Surrogate-model predictions

monoclinic HfO2, silver dopant on a hafnium site adjacent to interstitial nitrogen | estimated HSE06 | complex binding energy (isolated defects minus complex) for (Ag_Hf-N_i)[-1] from Ag_Hf[-2] + N_i[+1] 2.53 eV
ZnO, germanium dopant on a zinc site adjacent to interstitial iron | ML-estimated HSE06 | complex binding energy (isolated defects minus complex) for (Ge_Zn-Fe_i)[+4] from Ge_Zn[+2] + Fe_i[+2] -1.71 eV
alpha-Al2O3 in R-3c, #167, lithium dopant on an aluminum site adjacent to an aluminum vacancy | estimated HSE06 | complex binding energy (isolated defects minus complex) for (Li_Al-V_Al)[+2] from Li_Al[+1] + V_Al[+1] 1.08 eV
monoclinic Ga2O3, carbon dopant on an oxygen site adjacent to a gallium vacancy | ML-predicted HSE06 | complex binding energy (isolated defects minus complex) for (C_O-V_Ga)[+4] from C_O[+4] + V_Ga[0] 7.1 eV